Approximate values: calculated results with some random noise added.

Note that the approximate r2SCAN work of adhesion Wad for rigid separation for largely disordered LuTi on amorphous HfO2 with 2 O/nm² between them (remark: a learned potential made the glass) is 4.6 J/m^2.
For Bi₃Ta on top of a-Al₂O₃ (remark: a learned potential made the glass), approximate r2SCAN gives the work of adhesion Wad for rigid separation as 0.0 J/m^2.
The approximate r2SCAN+rVV10 data give the work of adhesion W_adh for rigid separation for monolayer PdSe2 on TiN(110) (remark: the sheet didn't stay whole) as about 2.4 J/m^2.
We consider crystalline Ir on top of a-HfO₂ (remark: a learned potential made the glass), for which the approximate r2SCAN work of adhesion Wad for rigid separation is about 1.71 J/m^2.
Approximate r2SCAN puts the work of adhesion Wad for rigid separation for CuNi on top of a-HfO₂ (remark: a learned potential made the glass) at about 1.40 J/m^2.
This section concerns crystalline NbWC2 on amorphous ZrO2 with 7 O/nm² between them (remark: a learned potential made the glass), whose work of adhesion Wad for rigid separation in approximate r2SCAN is 2.68 J/m^2.
Based on approximate r2SCAN, the work of adhesion Wad for rigid separation for Pb₃Tc on top of a-HfO₂ (remark: a learned potential made the glass) is estimated at 0.45 J/m^2.
Within the approximate r2SCAN approximation, the work of adhesion Wad for rigid separation for Mo3Al on amorphous SiO2 (remark: a learned potential made the glass) takes the value 1.42 J/m^2.
Entry for crystalline AlMo on top of a-ZrO₂, interfacial oxygen 4.5 nm⁻² (remark: a learned potential made the glass): approximate r2SCAN work of adhesion Wad for rigid separation = 3.19 J/m^2.
At the approximate r2SCAN level, the work of adhesion Wad for rigid separation for Ta₃Pt on top of a-SiO₂ (remark: a learned potential made the glass) is about 2.12 J/m^2.
The work of adhesion Wad for rigid separation that approximate r2SCAN assigns to crystalline Mo₃TaN₄ on top of a-Al₂O₃, interfacial oxygen 4.5 nm⁻² (remark: a learned potential made the glass) is about 3.2 J/m^2.
In the approximate r2SCAN+rVV10 description of the NbSe₂/single-layer arsenene junction, the work of adhesion W_adh for rigid separation is about 0.30 J/m^2.
The approximate r2SCAN prediction for the work of adhesion Wad for rigid separation of crystalline Pt₃Ag on top of a-ZrO₂, interfacial oxygen 2 nm⁻² (remark: a learned potential made the glass) is 2.32 J/m^2.
With the approximate r2SCAN+rVV10 functional, the work of adhesion W_adh for rigid separation for the Ti (101̄0)/single-layer WSi₂N₄ junction (remark: the sheet didn't stay whole) works out to about 1.1 J/m^2.
Based on approximate r2SCAN, the work of adhesion Wad for rigid separation for IrSr on top of a-Al₂O₃ (remark: a learned potential made the glass) is estimated at 1.79 J/m^2.
